Estimates for ideal, clean interfaces

formula; theory; remark; interfacial work of separation [J/m²]
R-3m RbLaO2(0001) on Fm-3m Mg2Si(111); ML-predicted r2SCAN+rVV10; -; 0.2
tetragonal NbPd3(101) deposited on hexagonal VB2(10-12); ML-predicted r2SCAN+rVV10; -; 4.5
cubic TiRu(110) deposited on rhombohedral RbLaO2(10-14); ML-predicted r2SCAN+rVV10; this method failed a lab check: work of separation; 1.1
cubic PrPt2(110) deposited on tetragonal CuInS2(110); ML-predicted r2SCAN+rVV10; this method failed a lab check: work of separation; 1.9
orthorhombic Pd3S(001) deposited on cubic PtIn2(110); ML-predicted r2SCAN+rVV10; -; 2.5
tetragonal TiAl3(101) deposited on monoclinic In6S7(001); ML-predicted r2SCAN+rVV10; this method failed a lab check: work of separation; 2.1
orthorhombic ScAlN2(010) [wurtzite (10-10)] deposited on orthorhombic NdBO3(101); ML-predicted r2SCAN+rVV10; -; 1.7
Pt(001) on top of Si-terminated La2SiO5(010); ML-predicted r2SCAN+rVV10; this method failed a lab check: a work of adhesion's change between two substrates; 0.9
Zn(0001) on LaAlO3(10−10) (rhombohedral perovskite structure); ML-predicted r2SCAN+rVV10; this method failed a lab check: a work of adhesion's change between two substrates; 0.7
hexagonal Hf5Ge3(10-10) deposited on cubic Th(111); ML-predicted r2SCAN+rVV10; -; 3
AgMg(110) on top of CaSnO3(001); ML-predicted r2SCAN+rVV10; this method failed a lab check: a work of adhesion's change between two substrates; 1.8
Co(0001) on RhSi(110) (FeSi structure); ML-predicted r2SCAN+rVV10; this method has passed no lab check, and failed one on pairs that react; 3.4
Fd-3m Lu2Ti2O7(110) on F-43m VFeSb(110); ML-predicted r2SCAN+rVV10; -; 1.3
tetragonal MnGa(001) deposited on orthorhombic NiB(111); ML-predicted r2SCAN+rVV10; -; 3.8
cubic Ge(110) deposited on rhombohedral Ba3As2O8(0001); ML-predicted r2SCAN+rVV10; -; 0.3
tetragonal Sn(101) deposited on cubic HfN(100); ML-predicted r2SCAN+rVV10; -; 1.6
cubic GdSb(100) deposited on cubic CaS(100); ML-predicted r2SCAN+rVV10; this method failed a lab check: work of separation; 0.7
tetragonal TaO2(100) deposited on tetragonal HfH2(101); ML-predicted r2SCAN+rVV10; -; 1.6
F-43m GaN(111)A on P-3m1 CaMg2As2(0001); ML-predicted r2SCAN+rVV10; -; 1.9
cubic NbRh3(100) deposited on rhombohedral BaTiO3(11-20); ML-predicted r2SCAN+rVV10; this method failed a lab check: work of separation; 1.9
orthorhombic SrV2O6(001) deposited on cubic Ge(110); ML-predicted r2SCAN+rVV10; -; 0.7
cubic KMgH3(110) deposited on orthorhombic YScO3(001); ML-predicted r2SCAN+rVV10; -; 2
tetragonal Nb4N5(001) deposited on cubic Ta3Al2C(100); ML-predicted r2SCAN+rVV10; -; 3.6
cubic YPd3(110) deposited on trigonal Zr5Te6(11-20); ML-predicted r2SCAN+rVV10; -; 2.6
Pm-3m ZrRu(110) on I4/mcm Ta2Si(211); ML-predicted r2SCAN+rVV10; -; 4.2
Ir(001) on top of HfGeO4(112); ML-predicted r2SCAN+rVV10; this method failed a lab check: a work of adhesion's change between two substrates; 2.1
tetragonal OsAl2(101) deposited on trigonal SnS2(0001); ML-predicted r2SCAN+rVV10; -; 1.8
Fm-3m Ag(100) on I-42m Cu2CdSiTe4(103); ML-predicted r2SCAN+rVV10; this method failed a lab check: work of separation; 1
hexagonal Ti5Si3(10-10) deposited on cubic YH2(110); ML-predicted r2SCAN+rVV10; -; 2.3
P63/mmc V2AlC(0001) on I4/mmm Ba2PbO4(001); ML-predicted r2SCAN+rVV10; this method failed a lab check: work of separation; 3.7
hexagonal ZrTe(11-20) deposited on tetragonal Ag2BaGeS4(100); ML-predicted r2SCAN+rVV10; this method failed a lab check: work of separation; 0.9
orthorhombic Cu2SnTe3(010) deposited on cubic La2Zr2O7(110); ML-predicted r2SCAN+rVV10; this method failed a lab check: work of separation; 0.4